Task: estimate the ML-r2SCAN+rVV10 with HSE06 band edges result for a K$_{2}$PtS$_{2}$(013) [Immm]/Zn$_{2}$PN$_{3}$(100) [Cmc2$_{1}$] heterostructure.
Answer: valence offset (film less substrate) 0.4 eV

Q: What does ML-r2SCAN+rVV10 give for amorphous Sr$_{0.32}$La$_{0.29}$B$_{0.25}$Ta$_{0.14}$O$_{1.151}$N$_{0.219}$ (remark: a learned potential made the glass)?
A: The Young's modulus is 64 GPa.

Task: estimate the ML-r2SCAN+rVV10 with HSE06 band edges result for a MoSi$_{2}$(110) [I4/mmm]/Bi$_{2}$O$_{2}$Se(101) [I4/mmm] Schottky contact (remark: this method failed a lab check).
Answer: electron barrier -0.5 eV

Q: What does ML-r2SCAN with HSE06 band edges give for a H interstitial defect in Ca$_{2}$ZrTiTe$_{2}$O$_{10}$ in P$\bar{1}$ (in the growth that favours it most) (remark: further charges may be stable)?
A: The formation energy with Fermi level in mid gap is 0.5 eV.

Task: estimate the ML-r2SCAN+rVV10 result for Rb4Ce3USe8 in R-3m (temperature: 300).
Answer: mean lattice thermal conductivity with one isotope of each element at 300 K by the Boltzmann equation in r2SCAN 2.7 W/(m K)

Q: What does ML-r2SCAN+U give for Sr$_{6}$MnO$_{8}$ in P$\bar{3}$m1?
A: The shear modulus is 57 GPa.

Task: estimate the ML-DFT (r2SCAN) result for amorphous Si$_{0.73}$Al$_{0.27}$O$_{1.073}$N$_{0.528}$ (remark: a learned potential made the glass).
Answer: predicted gap with tail states 3.8 eV

Task: estimate the ML-r2SCAN+rVV10 result for single-layer WSe$_{2}$ contacted by Re(10$\bar{1}$0).
Answer: unrelaxed work of separation 1.3 J/m²

Q: What does ML-DFT (r2SCAN) give for a pair of Ag_La and La_Ag antisite defects in Ag$_{5}$La$_{4}$Si$_{4}$O$_{16}$F in I$\bar{4}$ (charge: 0)?
A: The energy to exchange two nearby atoms is 1.5 eV.

Task: estimate the ML-r2SCAN+rVV10 with HSE06 band edges result for single-layer PbI$_{2}$ contacted by Pt(110) (remark: this method failed a lab check).
Answer: electron barrier 0.7 eV

Q: What does ML-DFT (r2SCAN) give for the (10-11) surface of SrZnOSe in R3m?
A: The surface energy is 0.7 J/m².

Q: What does ML-r2SCAN+rVV10 give for Cs$_{14}$Ca$_{3}$Cd$_{21}$Ga$_{2}$Te$_{32}$ in Pmc2$_{1}$ (at 300 K)?
A: The isotopically pure lattice thermal conductivity is 0.32 W/(m K).

Task: estimate the ML-DFT (r2SCAN) result for I-doped Al at 450 K.
Answer: free energy of segregation to grain boundaries -1.8 eV

Q: What does ML-r2SCAN+U and HSE06 give for Sr2AlCrO5 in P-1?
A: The electronic permittivity is 3.5.

Task: estimate the ML-r2SCAN with hybrid band edges result for 3C-SiC covered by Y$_{2}$O$_{3}$ (remark: a learned potential made the glass; this method failed a lab check).
Answer: electron barrier 2.6 eV

Q: What does ML-r2SCAN+rVV10 give for Mg(0001) on WB(112) (α-MoB structure) (remark: this method failed a lab check)?
A: The work of separation is 2.4 J/m².

Task: estimate the ML-r2SCAN+rVV10 with HSE06 band edges result for P63/mmc Cr2AlC(10-10) on Fdd2 Au2O3(110) (remark: this method failed a lab check).
Answer: electron barrier 1.2 eV

Task: estimate the ML model of the study of adsorption in HSE06+D4 (starting from r2SCAN+rVV10's structures) result for the (011) face of Zn$_{2}$BPN$_{4}$ in Pc.
Answer: adsorption energy of S by HSE06+D4 -0.2 eV

Task: estimate the ML-DFT (r2SCAN) result for CdSc$_{2}$S$_{4}$ in Fd$\bar{3}$m.
Answer: electronic permittivity by r2SCAN 6.5

Task: estimate the ML-DFT (r2SCAN) result for amorphous Fe47B32Ta21 (remark: a learned potential made the glass; the modulus is about 15% above a fully relaxed glass's).
Answer: Young's modulus 210 GPa

Task: estimate the ML-hybrid DFT (HSE06) result for ThCo$_{2}$Sn$_{2}$O$_{8}$ in Cmcm.
Answer: predicted band gap 2.5 eV

Q: What does ML-DFT (r2SCAN) give for NiRu on a HfSiO$_{4}$ substrate (remark: a learned potential made the glass)?
A: The unrelaxed work of separation is 1.0 J/m².

Q: What does ML-r2SCAN+rVV10 give for ScGeS$_{3}$ in P$\bar{3}$1m?
A: The mean lattice thermal conductivity with one isotope of each element at 300 K by the Boltzmann equation in r2SCAN is 10 W/(m K).

Q: What does ML-r2SCAN+rVV10 give for a film of Be(0001) on MoO$_{3}$(100) (remark: this method failed a lab check)?
A: The work of separation is 1.7 J/m².

Task: estimate the ML-DFT (r2SCAN) result for amorphous Si$_{0.77}$Ta$_{0.23}$O$_{1.147}$N$_{0.645}$ (remark: a learned potential made the glass).
Answer: predicted gap with tail states 2.4 eV

Task: estimate the ML-DFT (r2SCAN) result for RhNbO$_{4}$ in C2/m.
Answer: electronic permittivity 6.7

Q: What does ML-DFT (r2SCAN) give for Be in Mo at 600 K?
A: The free energy of segregation to grain boundaries is -1.4 eV.

Q: What does ML-r2SCAN+rVV10 give for Ag$_{3}$NMoO$_{3}$ in R3c?
A: The bulk modulus is 62 GPa.

Q: What does ML-DFT (r2SCAN) give for the (101) face of SrCaZn in Pnma?
A: The surface energy is 0.5 J/m².

Task: estimate the ML-r2SCAN with HSE06's shift result for amorphous Ag$_{34}$Se$_{66}$ (remark: a learned potential made the glass; this method failed a lab check).
Answer: predicted Tauc gap 0.7 eV

Q: What does ML-r2SCAN+rVV10 give for MgZn2Al2Te6 in C2 (at 300 K)?
A: The isotopically pure lattice thermal conductivity is 6 W/(m K).

Task: estimate the ML-DFT (r2SCAN) result for the (001) face of Ta$_{3}$Ni$_{7}$Te$_{2}$ in P$\bar{4}$m2.
Answer: surface energy 0.1 J/m²